We used a machine-learned model to estimate what the named method would give for every value below; these are not calculations or measurements. Some random noise has been added.

Turning to an interstitial Ti atom trapped by a vacancy whose nearest neighbours include one N in α-germanium, the ML-predicted HSE06 trapping energy (energy released when the neutral cluster binds one more neutral interstitial) amounts to 4.6 eV.
Density functional theory with ML-predicted HSE06 puts the Eb for neutral pair from neutral constituents (energy cost of separating the pair) for the Fe_i-Hf_Ge associate in zinc-blende Si0.5Ge0.5 (modeled as an ordered alloy) at 1.7 eV.
When interstitial Hf held at a vacancy with two Al on neighbouring lattice sites in silicon-I (remark: all defects neutral) is treated with ML-predicted HSE06, the stepwise interstitial binding energy is about 2.28 eV.
With the ML-predicted HSE06 functional, the pairing energy (neutral defects, energy cost of separating the pair) for Cl on a lattice site paired with Cu on a lattice site in Ge works out to 1.44 eV.
For the Ta interstitial held at a vacancy whose nearest neighbours include one Zn in diamond-cubic Ge, the incremental binding energy (separate cluster and interstitial minus the combined complex, all neutral) expected from ML-predicted HSE06 is about 3.0 eV.
Here the interstitial detachment energy (cost of moving the added interstitial far from the cluster, all species neutral) for a single B interstitial bound to a dopant-vacancy complex of composition As3V in Ge is given by ML-predicted HSE06 as 3.7 eV.
With exchange and correlation described by ML-predicted HSE06, the binding energy (positive if they attract) (between neutral defects) for Y on Si's site next to interstitial Cr in zinc-blende SiGe (F-43m, an ordered alloy) is 2.1 eV.
